Predictions of a model fitted to DFT for real and hypothetical materials (not calculations)

## F$_6$NaNiRb$_2$ (100) (I4/mmm), from the bulk band edges
ML-hybrid DFT (HSE06) results
ionization energy: 8.50 eV

## Cd2MoWO8 (P2/c), (001) surface, from the bulk band edges
ML-DFT (r2SCAN) results
ionization energy: 7.73 eV